In place of calculations or measurements, all entries below give a machine-learned model's estimate of what the named method would yield. Some random noise has been added.

Density functional theory with estimated HSE06 hybrid DFT puts the complex binding energy (> 0 is attractive) for neutral defects for the Co–Nb complex (Co_i–Nb_i) in cubic Y2O3 (Ia-3, #206) at about 1.7 eV.
Estimated HSE06 hybrid DFT puts the complex binding energy (neutral defects, positive means attraction) for Zr substituting for Sn paired with As substituting for O in α-tin monoxide (P4/nmm) at 0.22 eV.
Density functional theory with estimated HSE06 hybrid DFT puts the binding energy (positive if they attract) (between neutral defects) for Ba on Zr's site next to Fe on Zr's site in monoclinic ZrO2 (P21/c) at 0.7 eV.
Result for a defect pair in monolayer MoTe₂ with substitutional Ca on the Te site next to a single Nb adatom, estimated HSE06 hybrid DFT level, pair stabilization energy (energy saved by combining two neutral defects into a neutral complex): about 0.63 eV.
The estimated HSE06 hybrid DFT prediction for the binding energy (positive if they attract) (between neutral defects) of a Te–Pt defect pair (Te_C–Pt_Si) in 3C-carborundum is 3.0 eV.
What does estimated HSE06 hybrid DFT give for the neutral-state binding energy of a single Ti atom replacing W as a nearest neighbour of the Ti adatom in monolayer WSe₂? 1.8 eV.
We consider a defect pair in monolayer MoSe₂ with a vacant Mo site next to substitutional Cl on the Se site, for which the estimated HSE06 hybrid DFT neutral binding energy (referenced to the two isolated neutral defects, positive if pairing is favoured) is 2.0 eV.
The estimated HSE06 hybrid DFT prediction for the association energy for neutral defects (positive if bound) of the N-Ni pair (N(O)–Ni(i)) in zircon (ZrSiO4) is about 5.05 eV.
With exchange and correlation described by estimated HSE06 hybrid DFT, the binding energy (positive if they attract) (between neutral defects) for a substitutional Ta impurity at the Sr site complexed with a missing Ti atom in tetragonal strontium titanate is about 6.84 eV.
The binding energy for neutral pair from neutral constituents (> 0 is attractive) obtained with estimated HSE06 hybrid DFT for a vacancy of O next to Na on Hf's site in monoclinic HfO2 (P21/c) is 7.62 eV.
Q: What is the estimated HSE06 hybrid DFT Eb (neutral pair from neutral constituents, energy cost of separating the pair) for a defect pair of a Ti-for-Al substitution and Ta in an interstitial position in θ-Al2O3? A: 1.7 eV.
For Te-site O adjacent to C in an interstitial position (O_{Te}–C_{i}) in ZnTe (F-43m), the binding energy of the complex (neutral pair from neutral constituents, positive if bound) at the estimated HSE06 hybrid DFT level of theory is 2.5 eV.
Within estimated HSE06 hybrid DFT, the association energy (isolated defects minus complex) for neutral defects for the complex formed by interstitial Ag and a Se dopant on an O site in rutile GeO2 comes to about 0.26 eV.
Here the neutral-pair binding energy (positive when the pair is more stable than its separate neutral parts) for one Pt atom in place of a host Te atom and one Ag atom adsorbed on the sheet side by side in monolayer MoTe₂ is given by estimated HSE06 hybrid DFT as about 1.18 eV.
